Surrogate-model predictions for known or invented materials (not first-principles results):

1. bismuth (R3̄m), Rh at infinite dilution: ML-r2SCAN+rVV10 heat of solution from its element 1.2 eV
2. LiGeO3 (Pmma), (001) surface: ML-r2SCAN meta-GGA ionization potential 6.9 eV
3. NiPdF6 (R-3): ML-r2SCAN meta-GGA electronic permittivity 3.9
4. Cs₂Ba₃Sc₂Sb₂S₁₀ (P2₁): ML-r2SCAN and r2SCAN+rVV10 static dielectric constant 13